Estimated by a model fitted to DFT

Compound  Theory  Remark  Ideal work of separation [J/m2]
tetragonal RbN3(001) grown on cubic NaBr(100)  ML-r²SCAN+rVV10  -  0.16
Pm-3m VIr3(110) on P42/mnm SnO2(110)  ML-r²SCAN+rVV10  this method failed a lab check: work of separation  1.98
hexagonal Ti(10-10) grown on cubic HoTl(111)  ML-r²SCAN+rVV10  -  2.94
tetragonal IrO2(100) grown on cubic MgAu(110)  ML-r²SCAN+rVV10  -  3.37
tetragonal BaSrTi2O6(110) [perovskite (100)] grown on tetragonal SrTiN2(001)  ML-r²SCAN+rVV10  -  3.19
Pnma HfSi(001) on P21/m TaSe3(10-1)  ML-r²SCAN+rVV10  -  0.93
hexagonal Cr2AlC(0001) grown on cubic TaC(100)  ML-r²SCAN+rVV10  -  3.87
Pnma TiB(001) on Fm-3m LaS(100)  ML-r²SCAN+rVV10  -  2.04
cubic NaBr(110) grown on hexagonal SrCuAs(10-10)  ML-r²SCAN+rVV10  -  0.43
orthorhombic Cr3C(011) grown on cubic ErMg(100)  ML-r²SCAN+rVV10  -  3.59
cubic Mo3Si(100) grown on tetragonal RbAlF4(111)  ML-r²SCAN+rVV10  this method failed a lab check: work of separation  0.63
P63/mmc Zr3Al3C5(0001) on Pnma Sb2Se3(100)  ML-r²SCAN+rVV10  this method failed a lab check: work of separation  1.51
rhombohedral Y2C(0001) grown on hexagonal CaAgAs(10-10)  ML-r²SCAN+rVV10  this method failed a lab check: work of separation  2.29
tetragonal TiGa3(001) grown on monoclinic Hf2Te(001)  ML-r²SCAN+rVV10  -  1.87
hexagonal Na3Sb(0001) grown on orthorhombic In4Te3(010)  ML-r²SCAN+rVV10  -  0.34
Fd-3m ZrMo2(110) on Fd-3m LaRh2(110)  ML-r²SCAN+rVV10  -  4.95